Surrogate-model predictions

{"formula": "HfO2", "sg": "Pca21", "case": "complex of C at an O site and a Li_i interstitial", "xc": "ML-estimated HSE06", "fixed-charge binding energy for C_O(-2) + Li_i(+1) → C_O–Li_i(-1) [eV]": 0.84}